Estimated by a model fitted to DFT

B₆O(011̄2) [R3̄m]/LaN(100) [Fm3̄m]; ML-predicted r2SCAN+rVV10; work of interfacial separation 2.42 J/m2
P-3m1 Ag2F(10-10) on I-42d MgSiAs2(101); ML-predicted r2SCAN+rVV10 (remark: this method failed a lab check: work of separation); work of interfacial separation 1.82 J/m2
ScAs(100) [Fm3̄m]/CaGeN₂(001) [I4̄2d]; ML-predicted r2SCAN+rVV10 (remark: this method failed a lab check: work of separation); work of interfacial separation 1.8 J/m2
AuSn(101̄0) [P6₃/mmc]/Sr₂Sn(001) [Pnma]; ML-predicted r2SCAN+rVV10 (remark: this method failed a lab check: work of separation); work of interfacial separation 1.49 J/m2
Pnma SnSe(100) on P-3m1 SnSe2(0001); ML-predicted r2SCAN+rVV10; work of interfacial separation 0.33 J/m2
Pm-3m MgPd(110) on Pnma ZrPtGe(001); ML-predicted r2SCAN+rVV10; work of interfacial separation 2.79 J/m2
Rh₂O₃(001) [Pbcn]/Xe(110) [Fm3̄m]; ML-predicted r2SCAN+rVV10; work of interfacial separation 0.32 J/m2
YSe(100) [Fm3̄m]/LaRu₂(100) [Fd3̄m]; ML-predicted r2SCAN+rVV10; work of interfacial separation 1.8 J/m2
F-43m CuI(111)B on P-3m1 BaMg2Sb2(0001); ML-predicted r2SCAN+rVV10; work of interfacial separation 0.57 J/m2
Ti₂O(0001) [P3̄m1]/LaRh₂(100) [Fd3̄m]; ML-predicted r2SCAN+rVV10; work of interfacial separation 4.32 J/m2
Ta(110) [Im3̄m]/LiPb(112̄0) [R3̄m]; ML-predicted r2SCAN+rVV10; work of interfacial separation 2.17 J/m2
Ir₄Si₅(001) [P2₁/m]/Ni(111) [Fm3̄m]; ML-predicted r2SCAN+rVV10; work of interfacial separation 3.94 J/m2
R-3m Ba3As2O8(01-12) on Cmce BaSiN2(010); ML-predicted r2SCAN+rVV10; work of interfacial separation 0.79 J/m2
BaNbO₃(100) [Pm3̄m]/NiSb(101̄1) [P6₃/mmc]; ML-predicted r2SCAN+rVV10; work of interfacial separation 2.2 J/m2
P63/mmc Sr(0001) on P63/mmc Ti(0001); ML-predicted r2SCAN+rVV10; work of interfacial separation 1.8 J/m2
ZrRu(111) [Pm3̄m]/MgO(100) [Fm3̄m]; ML-predicted r2SCAN+rVV10 (remark: this method failed a lab check: work of separation); work of interfacial separation 1.08 J/m2
SrNb₄O₆(001) [P4/mmm]/KLaO₂(101̄4) [R3̄m]; ML-predicted r2SCAN+rVV10 (remark: this method failed a lab check: work of separation); work of interfacial separation 0.84 J/m2
Ho(101̄0) [P6₃/mmc]/HfRu(100) [Pm3̄m]; ML-predicted r2SCAN+rVV10; work of interfacial separation 4.25 J/m2
ZrC(100) [Fm3̄m]/P₂O₅(100) [Pnma]; ML-predicted r2SCAN+rVV10 (remark: this method failed a lab check: work of separation); work of interfacial separation 0.4 J/m2
P-6m2 WC(10-10) on Cmcm BaZnOS(110); ML-predicted r2SCAN+rVV10 (remark: this method failed a lab check: work of separation); work of interfacial separation 1.54 J/m2
P4/mcc NbTe4(100) on Fm-3m CaSe(100); ML-predicted r2SCAN+rVV10 (remark: this method failed a lab check: work of separation); work of interfacial separation 0.31 J/m2
Sc₂C(0001) [P3̄m1]/Pd(100) [Fm3̄m]; ML-predicted r2SCAN+rVV10; work of interfacial separation 4.87 J/m2
Fm-3m CaF2(111) on P-3m1 AgScSe2(0001); ML-predicted r2SCAN+rVV10; work of interfacial separation 0.46 J/m2
MoO₂(101) [P4₂/mnm]/HfSe₃(001) [P2₁/m]; ML-predicted r2SCAN+rVV10 (remark: this method failed a lab check: work of separation); work of interfacial separation 0.79 J/m2